Estimates for ideal, clean interfaces

We ran surrogate r2SCAN+rVV10 on P63/mcm Y5Ge3(0001) on Fm-3m Ir(100) and found that its work per unit area to separate the interface into two free surfaces is 4.4 J/m^2.
When a NaCl-type gadolinium antimonide (100)/CsCl-type YAg(111) junction is calculated with surrogate r2SCAN+rVV10, the work per unit area to separate the interface into two free surfaces is 2.2 J/m^2.
When a cubic TmMg(100)/monoclinic zinc metasilicate (110) junction is calculated with surrogate r2SCAN+rVV10 (remark: this method failed a lab check: work of separation), the work per unit area to separate the interface into two free surfaces is 2.8 J/m^2.
We ran surrogate r2SCAN+rVV10 on a tetragonal pentamolybdenum trisilicide (110)/tetragonal dicobalt boride (101) junction and found that its work per unit area to separate the interface into two free surfaces is 4.9 J/m^2.